Machine-learning estimates, not calculations

At the ML-predicted HSE06 hybrid DFT level, a pair made of niobium incorporated on the hafnium sublattice and an interstitial manganese atom in monoclinic HfO₂ (P2₁/c) (remark: shallow levels aren't counted) shows a (2+/3+) triple donor level below the conduction band of 3.29 eV.